Machine-learning estimates, not calculations

{"formula": "Fm-3m Al(110) on P63/m Nb3Se4(10-10)", "xc": "estimated r2SCAN+rVV10", "work of separation [J/m²]": 1.41}
{"formula": "Fm-3m LaMg3(100) on I41/amd Mo2N(001)", "xc": "estimated r2SCAN+rVV10", "work of separation [J/m²]": 2.45}
{"formula": "Pbcm PbO (100) with a Fddd TiSi2 (010) overlayer", "xc": "estimated r2SCAN+rVV10", "remark": "this method failed a lab check: work of separation", "work of separation [J/m²]": 0.52}
{"formula": "Pnma P2O5 (100) with an Im-3m Li (100) overlayer", "xc": "estimated r2SCAN+rVV10", "remark": "this method failed a lab check: work of separation", "work of separation [J/m²]": 1.09}